# Estimates from a network trained on simulations for possibly hypothetical materials

ML-r2SCAN+SOC run on La2WO4(SeO3)2 (P-1) finished: hole-band spin splitting = 0.00 meV
ML-r2SCAN+SOC run on BaSn5Te6 (C2/m) finished: hole-band spin splitting = 0.00 meV
ML-r2SCAN+SOC run on lithium rubidium oxide LiRb3O2 (C2/m) finished: hole-band spin splitting = 0.00 meV
ML-r2SCAN+SOC run on C14H8AuZnN7 (C2/m) finished: hole-band spin splitting = 0.00 meV
ML-r2SCAN+SOC run on CaAlGeN3 (Cc) finished: hole-band spin splitting = 0.04 meV
ML-r2SCAN+SOC run on ZnAl2Te2S2 (C2) finished: hole-band spin splitting = 1.39 meV
ML-r2SCAN+SOC run on NaBi(SO4)2 (C2/m) finished: hole-band spin splitting = 0.00 meV
ML-r2SCAN+SOC run on ZnAl2TeSe3 (P1) finished: hole-band spin splitting = 0.25 meV